Approximate values from a learned model for materials that may not exist:

1. Ca6 O8 Zr1 (Fm3̄m, No. 225): ML-DD-r2SCANH with spin-orbit coupling estimated electronic band gap 7.3 eV
2. Nb1 Sb1 Th1 Zr1 (Cmcm, No. 63), (221) face: ML-r²SCAN work function φ 3.6 eV